Q: What does ML-r2SCAN with HSE06 band edges give for Ge on the As site in Ga<sub>7</sub>AlAs<sub>8</sub> [F-43m] (in the growth regime where the defect forms most readily) (remark: further charges may be stable)?
A: The formation energy with Fermi level in mid gap is 0.17 eV.

Q: What does ML-r2SCAN with HSE06's shift give for a-(B<sub>2</sub>O<sub>3</sub>)<sub>0.282</sub>(BaO)<sub>0.423</sub>(SiO<sub>2</sub>)<sub>0.295</sub> (remark: a learned potential made the glass; this method failed a lab check)?
A: The predicted Tauc gap is 6.34 eV.

Q: What does ML-r2SCAN with HSE06 band edges give for YCu<sub>5</sub> on top of silicon(110) (remark: this method failed a lab check)?
A: The electron barrier is 0.41 eV.

Q: What does ML-r2SCAN+rVV10 give for Y<sub>8</sub>Ge<sub>3</sub>Se<sub>4</sub>S [R-3m]?
A: The formation energy is -1.83 eV per atom.

Q: What does ML-HSE06 give for amorphous Se23Te77 (remark: a learned potential made the glass)?
A: The predicted gap without tail states is 1.18 eV.

Task: estimate the ML-r2SCAN with HSE06 band edges result for Mg on the Al site in κ-Al<sub>2</sub>O<sub>3</sub> (remark: further charges may be stable).
Answer: transition level above valence band (0/-1) 1.81 eV

Q: What does ML-r2SCAN+rVV10 give for a-Ag<sub>9</sub>Ge<sub>20</sub>As<sub>41</sub>P<sub>30</sub> (at.%) (remark: a learned potential made the glass)?
A: The density is 4.94 g/cm³.

Q: What does ML-HSE06 + spin-orbit coupling give for Ga<sub>0.6875</sub>Al<sub>0.3125</sub>As/Mg<sub>0.3125</sub>Zn<sub>0.6875</sub>Se, coherently strained to (110)-oriented Zn<sub>0.4375</sub>Mg<sub>0.5625</sub>S<sub>0.6875</sub>Te<sub>0.3125</sub> (remark: this method failed a lab check)?
A: The hole barrier from the first layer into the second is 1.17 eV.

Task: estimate the ML-r2SCAN+rVV10 result for a-(Al<sub>2</sub>O<sub>3</sub>)<sub>0.37</sub>(MgO)<sub>0.342</sub>(HfO<sub>2</sub>)<sub>0.288</sub> (remark: a learned potential made the glass).
Answer: formation energy -3.30 eV/atom

Q: What does an ML model of a dielectric-dependent hybrid + spin-orbit coupling give for β-AlGaO3/β-Al0.75Ga1.25O3 on β-AlIn0.25Ga0.75O3(−201) (remark: this method failed a lab check)?
A: The electron barrier from the first layer into the second is -0.25 eV.

Q: What does ML-r2SCAN+rVV10 with HSE06 band edges give for Fm-3m LuN(100) on P213 RuSi(110)?
A: The valence offset (film less substrate) is -0.71 eV.

Task: estimate the ML-HSE06 + spin-orbit coupling result for In<sub>0.625</sub>Ga<sub>0.375</sub>As<sub>0.0625</sub>P<sub>0.9375</sub>/AlP<sub>0.75</sub>As<sub>0.25</sub>, coherently strained to (001)-oriented In<sub>0.25</sub>Ga<sub>0.75</sub>As (remark: this method failed a lab check).
Answer: hole barrier from the first layer into the second 0.27 eV

Q: What does ML-r2SCAN with HSE06 band edges give for divanadium hydride on top of zinc telluride (001) (remark: this method failed a lab check)?
A: The electron barrier is 1.26 eV.

Task: estimate the ML-r2SCAN with HSE06's shift result for a-(HfO<sub>2</sub>)<sub>0.71</sub>(Ta<sub>2</sub>O<sub>5</sub>)<sub>0.245</sub>(Al<sub>2</sub>O<sub>3</sub>)<sub>0.045</sub> (remark: a learned potential made the glass; this method failed a lab check).
Answer: predicted Tauc gap 4.90 eV

Q: What does ML-r²SCAN give for a neutral Mg vacancy in TiMg<sub>2</sub>Be [P4/mmm] (Mg-rich)?
A: The formation energy is 1.32 eV.

Q: What does ML-r2SCAN+rVV10 give for a-Sn<sub>41</sub>B<sub>11</sub>C<sub>41</sub>O<sub>7</sub> (at.%, ρ = 2.405 g/cm³) (remark: a learned potential made the glass)?
A: The Young's modulus is 117 GPa.

Q: What does ML-HSE06 give for Sr<sub>4</sub>CoIr<sub>3</sub>O<sub>12</sub> [P-1]?
A: The predicted band gap is 0.63 eV.

Task: estimate the ML-r2SCAN+rVV10 result for a-In<sub>2</sub>O<sub>3</sub>–Ga<sub>2</sub>O<sub>3</sub>–ZnO (51.3 mol% In<sub>2</sub>O<sub>3</sub>, 16.8 mol% Ga<sub>2</sub>O<sub>3</sub>, 31.9 mol% ZnO) (remark: a learned potential made the glass).
Answer: formation energy -1.79 eV/atom

Q: What does ML-r²SCAN give for a (0001)-oriented BiPd<sub>2</sub>S<sub>2</sub> surface [P6<sub>3</sub>/mmc]?
A: The surface energy is 0.26 J/m².

Task: estimate the ML model of a dielectric-dependent hybrid + spin-orbit coupling result for Y<sub>0.5</sub>La<sub>0.5</sub>ScO<sub>3</sub>/LaLu<sub>0.5</sub>Sc<sub>0.5</sub>O<sub>3</sub>, coherently strained to (001)-oriented NaSbO<sub>3</sub> (remark: this method failed a lab check).
Answer: hole barrier from the first layer into the second -0.34 eV

Task: estimate the ML-DD-RSH-CAM result for an O vacancy in Sr<sub>2</sub>GeO<sub>4</sub> [Fd-3m] (remark: further charges may be stable).
Answer: transition level above valence band (+1/0) 3.86 eV

Q: What does ML-HSE06 give for CsNbAg<sub>2</sub>Te<sub>5</sub>Au<sub>3</sub> [P-1]?
A: The predicted band gap is 0.48 eV.

Task: estimate the ML-r²SCAN result for Sn6SiO8 [F-43m].
Answer: mean electron effective mass 0.53 electron masses

Task: estimate the ML-DD-RSH-CAM result for interstitial Li in Cu<sub>3</sub>VS<sub>4</sub> [P-43m] (remark: further charges may be stable).
Answer: transition level above valence band (+1/0) 1.30 eV

Task: estimate the ML-HSE06 result for Mn<sub>2</sub>Se<sub>3</sub> [Cmc2<sub>1</sub>].
Answer: predicted band gap 0.00 eV

Q: What does ML-r2SCAN+rVV10 give for La2Pb2SeS [P1]?
A: The plasma frequency is 2.30 eV.

Task: estimate the ML-r2SCAN on a learned potential's paths result for Ni migration by the vacancy mechanism in ScNi [Pm-3m] (path: the easiest).
Answer: migration barrier 1.14 eV

Q: What does ML-r²SCAN give for Cu<sub>3</sub>Ag(PO<sub>4</sub>)<sub>2</sub> [C2/m]?
A: The mean electron effective mass is 5.4 electron masses.

Q: What does ML-HSE06 + spin-orbit coupling give for In0.3125Al0.125Ga0.5625As0.25P0.75/In0.9375Al0.0625P on GaAs(001) (remark: this method failed a lab check)?
A: The hole barrier from the first layer into the second is -0.03 eV.

Task: estimate the ML-r2SCAN+rVV10 result for Na<sub>2</sub>BaMg<sub>2</sub>Si<sub>2</sub> [R-3m].
Answer: bulk modulus 32.4 GPa

Q: What does ML-r2SCAN+rVV10 give for CaZnAsCl [R-3m]?
A: The bulk modulus is 42.4 GPa.

Q: What does ML-r2SCAN+rVV10 give for a-Ge<sub>43</sub>Se<sub>18</sub>S<sub>39</sub> (at.%) (remark: a learned potential made the glass)?
A: The Young's modulus is 26.3 GPa.